Approximate values from a learned model for known or invented materials

Calculations on triclinic FeTi3Te2Sb6O24 (P1) with ML-r²SCAN+U yield a Debye-averaged speed of sound of 3.21 km s⁻¹.
Calculations on K7BaLu2B15O30 (R32) with ML-r²SCAN yield a Debye-averaged speed of sound of 2.67 km s⁻¹.
With ML-r²SCAN+rVV10, we obtain for CaLaCuTe2Se (Cmcm) a Debye-averaged speed of sound of 2.25 km s⁻¹.
Calculations on Sr2Cu (Imma) with ML-r²SCAN+rVV10 yield a Debye-averaged speed of sound of 1.89 km s⁻¹.
Calculations on monoclinic AgMgSe2O6 (C2/m) with ML-r²SCAN yield a Debye-averaged speed of sound of 2.47 km s⁻¹.
With ML-r²SCAN, we obtain for EuLaNi2P2 (P-3m1) a Debye-averaged speed of sound of 3.08 km s⁻¹.
Calculations on hexagonal Al3Rh2NiCa3 (P-62m) with ML-r²SCAN yield a Debye-averaged speed of sound of 2.94 km s⁻¹.
Calculations on La6PtP2S3 (C2/m) with ML-r²SCAN+rVV10 yield a Debye-averaged speed of sound of 2.76 km s⁻¹.
With ML-r²SCAN+rVV10, we obtain for monoclinic ScSr5Te6 (C2/m) a Debye-averaged speed of sound of 2.49 km s⁻¹.
Calculations on hexagonal AlAg2La (P6_3/mmc) with ML-r²SCAN yield a Debye-averaged speed of sound of 2.13 km s⁻¹.
Calculations on Pd9PtMg2 (P4/mmm) with ML-r²SCAN yield a Debye-averaged speed of sound of 2.43 km s⁻¹.
Calculations on tetragonal Ir2Sn (I4/mmm) with ML-r²SCAN yield a Debye-averaged speed of sound of 2.78 km s⁻¹.
Calculations on tetragonal ordered TaV3Cr7Si2.5Ge1.5 (P4/mmm) with ML-r²SCAN yield a Debye-averaged speed of sound of 4.41 km s⁻¹.
With ML-r²SCAN, we obtain for Ta3Co2Rh (P4/mmm) a Debye-averaged speed of sound of 2.63 km s⁻¹.
Calculations on Sc6PtGe2Se3 (C2/m) with ML-r²SCAN+rVV10 yield a Debye-averaged speed of sound of 3.24 km s⁻¹.
Calculations on monoclinic CrHgGeO5 (C2/c) with ML-r²SCAN+U yield a Debye-averaged speed of sound of 3.05 km s⁻¹.
With ML-r²SCAN, we obtain for TlZnPO4 (P21) a Debye-averaged speed of sound of 1.97 km s⁻¹.
Calculations on Sr2AuZn6 (P-3m1) with ML-r²SCAN yield a Debye-averaged speed of sound of 1.63 km s⁻¹.
Calculations on cubic Ba2MgSn (Fm-3m) with ML-r²SCAN yield a Debye-averaged speed of sound of 2.12 km s⁻¹.
Calculations on tetragonal ordered CoGa0.2Al0.8 (P4/mmm) with ML-r²SCAN yield a Debye-averaged speed of sound of 4.75 km s⁻¹.
Calculations on C30H24Cl6N4O8Sn2 (P-1) with ML-r²SCAN+rVV10 yield a Debye-averaged speed of sound of 1.88 km s⁻¹.
With ML-r²SCAN+U, we obtain for trigonal FeCoSb2PtO10 (P-31c) a Debye-averaged speed of sound of 3.89 km s⁻¹.
Calculations on triclinic PrY5B4Rh2C (P1) with ML-r²SCAN yield a Debye-averaged speed of sound of 2.93 km s⁻¹.
With ML-r²SCAN, we obtain for triclinic In4Nb6MnSc15 (P-1) a Debye-averaged speed of sound of 3.03 km s⁻¹.